Properties predicted by machine learning for real and hypothetical materials:

Crystal	Space group	Case	Theory	Remark	Result
Cu2CaGeTe4	I-42m	temperature: 300 K	ML-r2SCAN+rVV10	-	phonon thermal conductivity of the isotopically pure crystal 1.24 W/m·K
Cd2TiO4	P4322	Cd on Ti's site	ML-r2SCAN with HSE06 band edges	further charges may be stable	(1-/0) defect level above the top of the valence band 0.86 eV
a-Ge72Se28	-	-	ML-r2SCAN+rVV10	a learned potential made the glass	E-modulus 51.1 GPa
ScGaO2	P-3m1	(10-11) face	ML-r2SCAN	-	work function φ 3.85 eV
AuTiF6	C2/m	-	ML-r2SCAN+U	-	hole eff. mass 14.0 m0
Ca2Mo2PdPbO12	P312	temperature: 300 K	ML-r2SCAN	-	phonon thermal conductivity of the isotopically pure crystal 2.66 W/m·K
Nb2Te2O11	C2/c	neutral oxygen vacancy, O-rich chemical potentials	ML-r2SCAN	-	ΔEf 1.91 eV
FrTiBr3	P-1	(0 1 -1) face, from the bulk band edges	ML-HSE06	-	ionisation energy 4.25 eV
film of TiSi on a-HfSiO4	-	-	ML-r2SCAN	a learned potential made the glass	work of adhesion Wad for rigid separation 1.49 J m-2
body-centered tetragonal indium metal	-	silver dissolved at low concentration	ML-r2SCAN	-	solution energy relative to the elemental solute 0.30 eV
Cu2CdSiTeSe3	Cm	antimony incorporated on the tellurium sublattice	ML-HSE06	further charges may be stable	(1-/0) defect level above the top of the valence band 0.65 eV
SrNiBi	Pnma	(2 1 0) face	ML-r2SCAN	-	work function φ 3.22 eV
a-Si19C31O8H42 (ρ = 2.254 g/cm³)	-	-	ML-r2SCAN+rVV10	a learned potential made the glass	E-modulus 128 GPa
SrY2Zn6	P6/mmm	Sr and Zn on each other's sites, charge: 0	ML-r2SCAN	-	swap energy ΔE_swap for two nearby atoms 2.32 eV
strontium tantalum oxynitride (SrTaO2N)	Ama2	-	ML-r2SCAN	-	bulk modulus 174 GPa
crystalline HfSc on amorphous ZrO2 with 7 O/nm² between them	-	-	ML-r2SCAN	a learned potential made the glass; this method failed a lab check	effective work function (EWF) 3.44 eV